Properties predicted by machine learning for known or invented materials (not simulated directly):

ML-r2SCAN with HSE06's shift gives Al–B–O–N glass (39.3 at.% Al, 5.4 at.% B, 32.1 at.% O and 23.2 at.% N) (remark: a learned potential made the glass; this method failed a lab check) a predicted Tauc gap of 4.57 eV.
ML-r2SCAN gives Y2Nb6Al3ZnPt5W [I4/mmm] a shear modulus of 69 GPa.
ML-r2SCAN predicts that Al4B6O15 [#4] (remark: without LO-TO splitting) has a highest zone-center phonon of 1520 cm⁻¹.
ML-r2SCAN predicts that Ba2ScAl3As6 (barium scandium aluminum arsenide) [#15] (at a temperature of 300 K) has an isotopically pure lattice thermal conductivity of 2.01 W/(m K).
ML-r2SCAN gives K3Ga4Si4 (potassium gallium silicide) [#12] a phonon-limited resistivity at 300 K of 81 μΩ cm.
ML-r2SCAN+rVV10 with HSE06 band edges predicts that the Ti2CCl2–single-layer GaSe interface (remark: this method failed a lab check) has an electron barrier of 1.36 eV.
ML-r2SCAN+U gives Ca2MnNb2O8 (calcium manganese niobium oxide) [#15] an electron effective mass of 7.7 electron masses.
an ML model of the study of adsorption in HSE06 (starting from r2SCAN+rVV10's structures) predicts that the (0001) surface of Ag3Sn6As (silver tin arsenide) [#143] has an adsorption energy of O by HSE06 of 1.07 eV.